formula; symmetry; system; theory; remark; ε(1+/0) − Ev [eV]
rhombohedral Y2ScAlS6; R3; Y on the Sc site; ML-DD-RSH-CAM; further charges may be stable; 0.08